## Ge₃₆Sb₁₇Te₄₃S₄ glass (at.%)
ML-r2SCAN+rVV10 results
remark: a learned potential made the glass
dens.: 5.54 g/cm3

## (HfO₂)₀.₇₄₂(Al₂O₃)₀.₁₂₄(TiO₂)₀.₁₃₅ glass
ML-r2SCAN+rVV10 results
remark: a learned potential made the glass
dens.: 7.80 g/cm3

## Zn₂₈As₁₃Sb₁₇Se₄₂ glass (at.%)
ML-r2SCAN+rVV10 results
remark: a learned potential made the glass
dens.: 5.10 g/cm3

## (Y₂O₃)₀.₇₈₅(Ta₂O₅)₀.₀₈₄(HfO₂)₀.₁₃₁ glass
ML-r2SCAN+rVV10 results
remark: a learned potential made the glass
dens.: 5.83 g/cm3